Machine-learning estimates, not calculations

[ML-HSE06] zinc-blende GaAs, Li_Ga-Be_i complex: neutral-state association energy = 3.76 eV